# Predictions of a model fitted to DFT for possibly hypothetical materials

MgNd₂O₆Si(010) [P2₁/c] was studied in ML-r²SCAN, where its position of filled surface states above the valence band edge equals 0.62 eV.

The (01-12) surface of Cr2(TiO4)3 [R-3] was studied in ML-r2SCAN+U, where its position of filled surface states above the valence band edge equals 0.301 eV.

Within ML-r2SCAN+rVV10, the (100) surface of KSmSiSe4 [I-4] is found to have a position of filled surface states above the valence band edge of 0.364 eV.

Within ML-r2SCAN+rVV10, C₄H₁₄F₂As₂O₁₀P₂U₂(102̄) [P1̄] is found to have a position of filled surface states above the valence band edge of 0.220 eV.

CrO₆Sc₂(101) [I4̄2m] was studied in ML-r²SCAN, where its position of filled surface states above the valence band edge equals 0.224 eV.

Within ML-r²SCAN, the (001) surface of AgGaSe2 [P-4n2] is found to have a position of filled surface states above the valence band edge of 0.163 eV.

Within ML-r²SCAN, BGSe(100) [Pmn2₁] is found to have a position of filled surface states above the valence band edge of 0.331 eV.

Ca₂IrO₅(100) [Pnma] was studied in ML-r²SCAN, where its position of filled surface states above the valence band edge equals 0.353 eV.

Within ML-r2SCAN+U+rVV10, cesium manganese iodide(101̄0) [P6₃/mmc] is found to have a position of filled surface states above the valence band edge of 0.135 eV.

Within ML-r²SCAN, magnesium oxalate(1̄12) [P1̄] is found to have a position of filled surface states above the valence band edge of 0.410 eV.

Within ML-r²SCAN, spinel cadmium orthogermanate(100) is found to have a position of filled surface states above the valence band edge of 0.500 eV.

Within ML-r²SCAN, strontium chlorovanadate(0001) [P6₃/m] is found to have a position of filled surface states above the valence band edge of 0.167 eV.

Within ML-r²SCAN, B₂BiGaO₆(011̄2) [R3̄] is found to have a position of filled surface states above the valence band edge of 0.334 eV.

Within ML-r2SCAN+rVV10, Cs₂Ga₂S₃Te(310) [Cm] is found to have a position of filled surface states above the valence band edge of 0.380 eV.

The (10-1) surface of Cs2KFe(CN)6 [P21/c] was studied in ML-r²SCAN, where its position of filled surface states above the valence band edge equals 0.262 eV.

A (331)-oriented surface of potassium hexafluoronickelate(IV) [Fm3̄m] was studied in ML-r2SCAN+U, where its position of filled surface states above the valence band edge equals 0.392 eV.